ML-r²SCAN shifted to the HSE06 gap gives MgAu2S4O16 (C2/c) a coefficient of direct absorption for 589 nm light of 0.0 per μm.